trigonal HfS2(0001) with a cubic FeCo(110) overlayer | ML-r2SCAN+rVV10 (remark: this method failed a lab check) | interfacial work of separation 1.21 J/m²
junction between CdSeTe (Te fraction 0.875) and MgTe, strained to Hg0.625Zn0.375Te (001) | ML-HSE06 with spin–orbit coupling (remark: this method failed a lab check) | E_v(CdSe0.125Te0.875) - E_v(MgTe) 0.69 eV
glassy silicon scandium aluminum titanium oxynitride (Sc/(Si+Sc+Al+Ti) = 0.3, Al/(Si+Sc+Al+Ti) = 0.14, Ti/(Si+Sc+Al+Ti) = 0.08, N/(N+O) = 0.21) | ML-DFT-r2SCAN (remark: a learned potential made the glass) | predicted gap with tail states 2.65 eV
AlN(000-1) covered by MgEr | ML-r2SCAN with HSE06 band edges (remark: this method failed a lab check; 4f levels left out) | E_c − E_F at the interface 1.74 eV